Estimated by a model fitted to DFT

crystal; symmetry; system; theory; remark; result
baddeleyite-type HfO2; -; Cd_Hf–C_O complex; ML-DFT-HSE06; shallow levels aren't counted; acceptor level (0/1-) above E_v 3.49 eV
SrTiO3; I4/mcm; As migration by the interstitial mechanism, tetragonal, charge +1; ML-estimated DFT-HSE06; -; migration barrier 1.09 eV
bixbyite In2O3; Ia-3; O_i–Be_In complex; surrogate DFT-HSE06; -; association energy (energy released on pairing) for (Be_In–O_i)^{1-} formed from Be_In^{1-} + O_i^{0} 0.8 eV
zircon (ZrSiO4); -; H_i–Fe_Zr complex; ML-predicted DFT-HSE06; -; association energy (energy released on pairing) for neutral pair from neutral constituents 5.27 eV
sapphire (Al2O3); -; Te_O–Ga_Al complex; ML-estimated DFT-HSE06; -; association energy (energy released on pairing) for p-type limit, E_F = E_v 0.43 eV
cubic GaAs; -; F_As–As_Ga complex; ML-predicted DFT-HSE06; -; association energy (energy released on pairing) for n-type limit, E_F = E_c 1.95 eV
monoclinic InGaZnO4; P2/m; Na_i–Mg_Ga complex, chemically ordered alloy; surrogate DFT-HSE06; -; association energy (energy released on pairing) for (Mg_Ga–Na_i)^{0} formed from Mg_Ga^{1-} + Na_i^{1+} 0.5 eV
bulk 2H-WS2; -; interstitial Ge (Ge_i) diffusion, net charge 0; ML-predicted DFT-r2SCAN; -; migration barrier 0.97 eV